Values estimated by a neural network for real and hypothetical materials (not simulated directly)

- CuRhS2 (R-3m): ML-r²SCAN electronic contribution to the dielectric constant from r2SCAN 11.9
- AlB3O6 (aluminium metaborate) (#14): ML-r²SCAN electronic contribution to the dielectric constant from r2SCAN 2.71
- GeSb4S7 (#11): ML-r2SCAN and r2SCAN+rVV10 high-frequency dielectric constant 11.1
- MgCuEr3S7 (#2): ML-HSE high-frequency dielectric constant 7.41
- Co5Zn2V4O18 (#12): ML-HSE high-frequency dielectric constant 4.90
- K2ZrN6H12 (#176): ML-r²SCAN electronic contribution to the dielectric constant from r2SCAN 2.86
- LuTaO4 (lutetium orthotantalate) (#88): ML-r²SCAN electronic contribution to the dielectric constant from r2SCAN 4.38
- SnBe3Cs3S4I4Cl (#15): ML-r2SCAN and r2SCAN+rVV10 high-frequency dielectric constant 3.56
- SrTe3Mo3S13 (#2): ML-r²SCAN electronic contribution to the dielectric constant from r2SCAN 7.92
- Ba4HfSnSe8 (P-43n): ML-r2SCAN and r2SCAN+rVV10 high-frequency dielectric constant 6.06
- Mn2DyO5 (#55): ML-r2SCAN+U and HSE06 high-frequency dielectric constant 5.23
- LiF (lithium fluoride) (#194): ML-r²SCAN electronic contribution to the dielectric constant from r2SCAN 1.95
- C4H4N6S4Zn (P212121): ML-HSE high-frequency dielectric constant 3.18
- Mg3Sb2 (trimagnesium diantimonide) (#164): ML-HSE high-frequency dielectric constant 11.3
- Sr2BiSbRu2O10 (#14): ML-HSE high-frequency dielectric constant 5.42
- Ba2Ti11O24 (P1): ML-HSE high-frequency dielectric constant 4.78
- Ga4InHg4CsSe6S6 (#1): ML-r²SCAN electronic contribution to the dielectric constant from r2SCAN 6.37
- YLiO2 (#166): ML-r²SCAN electronic contribution to the dielectric constant from r2SCAN 3.51
- MgCaSrTeO6 (#225): ML-r²SCAN electronic contribution to the dielectric constant from r2SCAN 3.45
- ordered Mg0.75Zn0.25S (#215): ML-HSE high-frequency dielectric constant 4.06
- Sc2SnSe4 (C2/m): ML-HSE high-frequency dielectric constant 9.6
- CeLiKO3 (#11): ML-r2SCANh high-frequency dielectric constant 3.38
- Ge3As4 (#215): ML-HSE high-frequency dielectric constant 15.2
- Sr3(PO4)2 (tristrontium phosphate) (#15): ML-r²SCAN high-frequency dielectric constant 2.77